Output of a DFT surrogate:

With ML-DFT (r2SCAN), we obtain for tetragonal SnZn₁₂Mg₃Se₁₆ (I4̄m2, no. 119) an estimated band gap of 0.54 eV.

With ML-r2SCAN+U, we obtain for tetragonal TeO₃ (P4/ncc, no. 130) an electronic permittivity of 4.23.